Q: What does an ML model of a learned potential give for amorphous S-Ge-Si (14 at.% Ge and 13 at.% Si, balance S)?
A: The ρ_mass is 1.95 g/cm^3.

Task: estimate the ML-RPBE result for the In4W6N9 (10-10) surface (P-6m2).
Answer: ΔE_ads(CH3) at the RPBE level 0.01 eV

Task: estimate the ML-r²SCAN with HSE06 band edges result for the point defect V_Pb in Pb5Zr4SnO15 (Cm) (in the growth limit that most favours this defect) (remark: further charges may be stable).
Answer: defect formation energy E^f for a mid-gap Fermi level 0.19 eV

Q: What does ML-r²SCAN+rVV10 give for BaMgS2 (Pnma) (T = 300 K)?
A: The lattice thermal conductivity κ_pure of isotopically pure material is 2.25 W/(m K).

Task: estimate the ML-r²SCAN+rVV10 result for Na3Ag3MgBr8 (R-3m).
Answer: conduction-band effective mass 0.32 m0

Task: estimate the ML-r²SCAN+rVV10 result for amorphous lanthanum niobium aluminum oxide (Nb/(La+Nb+Al) = 0.29, Al/(La+Nb+Al) = 0.17) (remark: a learned potential made the glass).
Answer: ΔE_form -3.45 eV per atom

Task: estimate the ML-r²SCAN with HSE06's shift result for amorphous Zr39La33Y17Si11 oxide (remark: a learned potential made the glass; this method failed a lab check).
Answer: estimated optical band gap Eg from the Tauc plot 5.34 eV

Task: estimate the ML-BEEF-vdW, on RPBE's structures result for the (01-1-1) surface of FeSn(AlO3)2 (R-3).
Answer: ΔE_ads of H* (DFT, BEEF-vdW) -0.45 eV

Task: estimate the ML-r2SCAN result for Dy12Ir4Pd3Au (Amm2) (remark: 4f levels left out).
Answer: estimated bandgap energy 0.00 eV

Q: What does ML-r2SCAN give for a dilute Bi solute in Se (Fm-3m)?
A: The dissolution energy from the elemental solute is -0.57 eV.

Task: estimate the ML-r²SCAN+rVV10 with HSE06 band edges result for the 1L TiS3/IrTe2 interface (remark: this method failed a lab check).
Answer: Schottky barrier Φn 0.50 eV

Task: estimate the ML-DD-RSH-CAM result for interstitial K in KSrP3O9 (P212121) (remark: further charges may be stable).
Answer: charge-state transition level (+/0) referenced to the VBM 8.77 eV

Task: estimate the ML-HSE06 result for the point defect Al_Sn in AgCuZnSnTe4 (I-4) (remark: further charges may be stable).
Answer: charge-state transition level (0/-) referenced to the VBM 0.04 eV

Task: estimate the ML-r2SCAN result for CoCu7Ge4 (R3).
Answer: average linear thermal expansivity at T = 300 K 18.4 10⁻⁶/K

Task: estimate the ML-HSE06 + spin-orbit coupling result for an In0.5Ga0.5P/GaAs0.75P0.25 heterostructure grown on In0.25Al0.75As(001) (remark: this method failed a lab check).
Answer: VBM of In0.5Ga0.5P relative to GaAs0.75P0.25 -0.41 eV

Task: estimate the ML-r2SCAN result for the TaSnAs (20-1) surface (C2/m).
Answer: WF 4.63 eV

Task: estimate the ML-r²SCAN+rVV10 with HSE06 band edges result for body-centered cubic Ta(100)/cubic SrSe(100) (remark: this method failed a lab check).
Answer: Schottky barrier Φn 0.18 eV

Task: estimate the ML-r²SCAN with HSE06 band edges result for Ti3Ir on a c-BN(001) substrate (remark: this method failed a lab check).
Answer: Schottky barrier Φn 3.38 eV

Q: What does ML-r2SCAN give for the point defect V_Fe^0 in Ag2SnFe4 (C2/c) (in the iron-rich limit)?
A: The defect formation energy is 0.77 eV.

Task: estimate the ML-HSE06 result for FrBa3Ca15CuAg2Se20 (C2/m).
Answer: estimated bandgap energy 2.34 eV

Q: What does ML-r2SCAN give for Y2TcCuC (P4/mmm)?
A: The formation energy is -0.26 eV per atom.

Task: estimate the ML-r2SCAN result for the (10-13) surface of ZrMoN2 (P63/mmc).
Answer: WF 3.35 eV

Q: What does ML-r²SCAN with hybrid band edges give for amorphous Tb0.6Zr0.4O1.7 on a Si substrate (remark: a learned potential made the glass; this method failed a lab check; 4f levels left out)?
A: The CBO (barrier for electrons) is 1.55 eV.

Task: estimate the ML-HSE06 + spin-orbit coupling result for an In0.6875Al0.1875Ga0.125P/MgS0.875Se0.125 heterostructure grown on In0.125Ga0.875Sb(110) (remark: this method failed a lab check).
Answer: VBM of In0.6875Al0.1875Ga0.125P relative to MgS0.875Se0.125 1.53 eV